Properties predicted by machine learning:

Calculations on a-Fe65B20N15 with ML-r²SCAN (remark: a learned potential made the glass; the modulus is about 15% above a fully relaxed glass's) yield a Young's modulus of 184 GPa.
Calculations on CdZnTe2(100) [zincblende (110)] on top of Ge2Sb2Te5(0001) with ML-r2SCAN+rVV10 with HSE06 band edges yield a valence offset (film less substrate) of -0.52 eV.
With ML-r²SCAN, we obtain for a neutral La monovacancy in tetragonal LaRh4Si4 (P42/n, No. 86) (La-rich) a formation energy of 4.35 eV.
With ML-HSE06, we obtain for triclinic Zn3Cd3Ge2As4S4 (P1, No. 1) an electronic permittivity of 7.81.